CsUNbS6 (P312)
functional: ML-r²SCAN+rVV10
energy offset between the first and second valence bands: 0.293 eV